Machine-learning estimates, not calculations

zinc-blende GaSb [F-43m], I on the Sb site paired with a Co_i interstitial | surrogate HSE06 (remark: shallow levels aren't counted) | +1/-1 thermodynamic level below the CBM 0.01 eV
sphalerite ZnSe, complex of N in place of one Se atom and an extra, interstitial Fe atom | ML-HSE06 (remark: shallow levels aren't counted) | +1/0 level below the conduction band minimum 1.29 eV
monoclinic HfO2, complex of substitutional carbon on the oxygen sublattice and molybdenum on the hafnium site | ML-estimated HSE06 (remark: shallow levels aren't counted) | +4/+3 transition level relative to the CBM (downward) 3.37 eV
rutile TiO2, nearest-neighbor pair of magnesium in place of one titanium atom and beryllium at a titanium site | ML-predicted HSE06 (remark: shallow levels aren't counted) | energy of the +1/0 transition below the conduction band bottom 3.05 eV
β-Ga2O3, F on O's site next to interstitial Ga | surrogate HSE06 (remark: shallow levels aren't counted) | transition level below conduction band (+4/+2) 1.14 eV
germanium, P at a Ge site paired with a Cl_i interstitial | ML-estimated HSE06 (remark: shallow levels aren't counted) | transition level below conduction band (+2/+1) 0.48 eV
bixbyite In2O3, complex of Li replacing an In atom and Zn on the In site | estimated HSE06 (remark: shallow levels aren't counted) | depth of the -2/-3 level below the CBM 0.58 eV
w-AlN, nearest-neighbour configuration of B substituting for Al and a single Mn atom replacing Al | estimated HSE06 (remark: shallow levels aren't counted) | +2/+1 transition level relative to the CBM (downward) 4.76 eV
bulk 2H-MoS2, Be_i-Mn_i complex | ML-predicted HSE06 (remark: shallow levels aren't counted) | E_C − ε(+2/+1) 0.79 eV
hexagonal BN, As on N's site next to Ti on B's site | ML-predicted HSE06 (remark: shallow levels aren't counted) | distance of the +1/0 level below the conduction band 2.72 eV
CuAu-I ordered InGaAs2, iron at an indium site next to interstitial fluorine, an ordered alloy | surrogate HSE06 (remark: shallow levels aren't counted) | 0/-1 transition level relative to the CBM (downward) 0.28 eV
α-Al2O3, nearest-neighbor pair of an O_i interstitial and Ta in place of one Al atom | ML-predicted HSE06 (remark: shallow levels aren't counted) | charge transition level (+3/+2) below the conduction band minimum 7.99 eV